Rough figures, taken from calculations and perturbed at random.

The predicted free energy change per solute atom on segregation from the bulk to grain boundaries for niobium in platinum at 400 K, using approximate r²SCAN, is about -0.25 eV.
Estimated free energy change per solute atom on segregation from the bulk to grain boundaries for selenium in molybdenum at 750 K (approximate r²SCAN): -1.50 eV.
The table lists the approximate r²SCAN free energy change per solute atom on segregation from the bulk to grain boundaries for hydrogen in nickel at 550 K as about -0.47 eV.
The approximate r²SCAN value of the free energy change per solute atom on segregation from the bulk to grain boundaries for iridium in platinum at 450 K is about 0.06 eV.
Turning to chromium in copper at 800 K, the approximate r²SCAN free energy change per solute atom on segregation from the bulk to grain boundaries amounts to -0.47 eV.
The table lists the approximate r²SCAN free energy change per solute atom on segregation from the bulk to grain boundaries for Nb in Al at 500 K as about -0.47 eV.
With the approximate r²SCAN functional, the free energy change per solute atom on segregation from the bulk to grain boundaries for Au in Pd at 800 K works out to about -0.3 eV.
Evaluating the free energy change per solute atom on segregation from the bulk to grain boundaries for manganese in gold at 750 K with approximate r²SCAN gives about 0.2 eV.
We consider In in Au at 550 K, for which the approximate r²SCAN free energy change per solute atom on segregation from the bulk to grain boundaries is -0.2 eV.
System: Tc in Ru at 600 K; functional: approximate r²SCAN; free energy change per solute atom on segregation from the bulk to grain boundaries: -0.15 eV.
Turning to Mo solute in hcp Co at 450 K, the approximate r²SCAN free energy change per solute atom on segregation from the bulk to grain boundaries amounts to about -0.11 eV.
In this work, the free energy change per solute atom on segregation from the bulk to grain boundaries for Ge in Rh at 850 K at the approximate r²SCAN level is about -0.92 eV.
